Crystal & Symmetry & Theory & Remark & Maximum zone-center phonon frequency (no LO-TO splitting) [1/cm] \\
\hline
YSc15Ta16O64 & C2 & ML-DFT-r2SCAN & without LO-TO splitting & 848 \\
orthorhombic Y2TeS2 & Immm & ML-r²SCAN+rVV10 & without LO-TO splitting & 305 \\
cubic LaZr3 & Fm-3m & ML-DFT-r2SCAN & without LO-TO splitting & 153 \\
trigonal Ca3Ce2Ge9Rh3 & P3 & ML-DFT-r2SCAN & without LO-TO splitting & 266 \\